Output of a DFT surrogate

| crystal | space group | method | result |
|---|---|---|---|
| ZrHg2Bi2S4Br4 | P21/m | ML-r2SCAN+rVV10 | hole eff. mass 1.55 m0 |
| Cu2SiSe3 | P21/c | ML-r2SCAN+rVV10 | hole eff. mass 1.17 m0 |
| Cs2Na2HfTe4 | C222 | ML-r2SCAN+rVV10 | hole eff. mass 1.14 m0 |
| KNbMo2Se6 | P-62m | ML-r²SCAN | hole eff. mass 1.45 m0 |
| S26H22N6 | P-1 | ML-r2SCAN+rVV10 | hole eff. mass 6.5 m0 |
| MgNi2TeO6 | P21/c | ML-r2SCAN+U | hole eff. mass 7.3 m0 |
| La2SnPbO6 | P21/c | ML-r2SCAN+U, averaged at 300 K | direction-averaged hole mass 1.34 m0 |
| CaCd4HgAs4 | Fmm2 | ML-r²SCAN | hole eff. mass 0.43 m0 |
| Lu2ZnO4 | C2/m | ML-r²SCAN | hole eff. mass 2.16 m0 |
| BaTe2O4(AsO4)2 | P21/c | ML-r²SCAN | hole eff. mass 7.1 m0 |
| C14H20N2O4 | C2/c | ML-r2SCAN+rVV10 | hole eff. mass 8.3 m0 |
| Ca5O4(OH)2 | P-3m1 | ML-r2SCAN+rVV10 | hole eff. mass 2.92 m0 |
| Cs3K5MnNiCl14 | P-1 | ML-r2SCAN+rVV10 | hole eff. mass 8.2 m0 |
| lithium hexafluorostannate | P-31m | ML-r2SCAN+rVV10 | hole eff. mass 7.0 m0 |
| In4AlAs5 | R3m | ML-r2SCAN+rVV10 | hole eff. mass 0.46 m0 |
| La2CuAlO6 | C2/c | ML-r²SCAN | hole eff. mass 2.29 m0 |
| Ra2SrMoO6 | I4/m | ML-r2SCAN+U | hole eff. mass 3.5 m0 |
| LiAgSn2Cl6 | R3 | ML-r2SCAN+rVV10 | hole eff. mass 3.20 m0 |
| BaZr9GeS4O30 | P-1 | ML-r²SCAN | hole eff. mass 13.5 m0 |
| Bi25GaO39 | P1 | ML-r²SCAN | hole eff. mass 6.5 m0 |
| Cs3K6CaBr11 | P4/mmm | ML-r2SCAN+rVV10 | hole eff. mass 3.02 m0 |
| Y(OH)2Br | P21/m | ML-r2SCAN+rVV10 | hole eff. mass 1.28 m0 |
| CaAlNbO5 | C2/c | ML-r²SCAN | hole eff. mass 2.81 m0 |
| C18H14O2 | P-1 | ML-r2SCAN+rVV10 | hole eff. mass 5.6 m0 |